Predictions of a model fitted to DFT for materials that may not exist (not calculations).

When W (110) on top of Ni2B (101) is calculated with ML-r2SCAN+rVV10 (remark: this method failed a lab check), the W_sep is 5.22 J m-2. When GaTe monolayer contacted by Pb (111) is calculated with ML-r2SCAN+rVV10, the work of adhesion W_adh for rigid separation is 0.33 J m-2. We ran ML-r2SCAN on an amorphous SiO2/HfO2 gate stack with 50% Dy–50% Ca oxide dipole layer (remark: a learned potential made the glass; this method failed a lab check; the HfO2 is largely crystalline) and found that its Vt shift is -0.668 V. We ran ML-HSE06 on monoclinic GaC3N5 (P2/m, monoclinic) and found that its predicted energy band gap is 1.81 eV. We ran ML-RPBE on the (1 1 0) surface of cubic Rh3Cd2Ga (P4_132, cubic) and found that its adsorption energy of atomic hydrogen at the GGA-RPBE level is -0.49 eV. When KCdP (P4/nmm) is calculated with ML-r2SCAN+rVV10, the effective hole mass is 0.60 m_e. When crystalline W3ZrC4 on amorphous HfO2 is calculated with ML-r2SCAN (remark: a learned potential made the glass; this method failed a lab check), the effective work function is 4.05 eV. We ran ML-HSE06 on the (110) surface of BeAs2 (C2/c) (from the bulk band edges) and found that its IP is 5.11 eV. When Pt(111) on W2C(111) (ζ-Fe2N structure) is calculated with ML-r2SCAN+rVV10 (remark: this method failed a lab check), the W_sep is 4.24 J m-2. When KSnAg (C2221) (temperature: 300) is calculated with ML-r2SCAN, the lattice contribution to the thermal conductivity at 300 K (directional average, single isotope per element, r2SCAN + BTE) is 0.62 W/m·K. We ran ML-r2SCAN on a-Ga38Te35Sn27 (remark: a learned potential made the glass) and found that its static dielectric constant is 25.1. We ran ML-r2SCAN on chromium in titanium at 700 K and found that its Gibbs energy of GB segregation is -0.19 eV. When the In0.1875Ga0.8125As0.75Sb0.25–In0.5Al0.5P heterointerface on a (110) GaAs substrate is calculated with ML-HSE06+SOC (remark: this method failed a lab check), the Ev(In0.1875Ga0.8125As0.75Sb0.25) - Ev(In0.5Al0.5P) is 1.24 eV. We ran ML-r2SCAN on the TaSi2–6H-SiC (0001) interface and found that its interfacial energy per unit area (γ_int) is 2.59 J m-2. We ran ML-r2SCAN on hexagonal Cd3BN3 (P6_3/mmc, hexagonal) and found that its ε_elec from r2SCAN is 6.48. When Sb on Sn's site in Ba2VGaSn2O10 (C2/c) is calculated with ML-HSE06 (remark: further charges may be stable), the trap level Et − Ev (+/0) is 2.97 eV. When the SrZrO3–Sr0.5Pb0.5ZrO3 heterointerface on a (001) Sr0.5Pb0.5Hf0.5Sn0.5O3 substrate is calculated with an ML model of a dielectric-dependent hybrid+SOC (remark: this method failed a lab check), the Ev(SrZrO3) - Ev(Sr0.5Pb0.5ZrO3) is -1.34 eV. When a MoC (10-10)/ZnPtF6 (01-12) Schottky contact is calculated with ML-r2SCAN+rVV10 with HSE06 band edges (remark: this method failed a lab check), the Schottky barrier Φn is 1.22 eV. We ran ML-r2SCAN+rVV10 on AgB14H18S4Cl3 (P3121) and found that its formation energy from the elements is -0.31 eV/atom. When SnS monolayer contacted by Nb2CS2 is calculated with ML-r2SCAN+rVV10 with HSE06 band edges (remark: this method failed a lab check), the Schottky barrier Φn is 1.90 eV. When Pr2Nb3Si4 (P21/c) is calculated with ML-r2SCAN, the bulk elastic modulus is 134 GPa. When the (0001) surface of rhombohedral Lu5CN4 (R-3m, rhombohedral) is calculated with ML-r2SCAN, the workfunction is 4.52 eV. When amorphous Hf45Ta26Y17B12 oxide is calculated with ML-r2SCAN with HSE06's shift (remark: a learned potential made the glass; this method failed a lab check), the predicted optical gap E_opt from Tauc extrapolation is 5.02 eV. When the (110) surface of Ta3Sb (Pm-3n) is calculated with ML-RPBE, the adsorption energy of atomic chlorine at the GGA-RPBE level is -2.29 eV.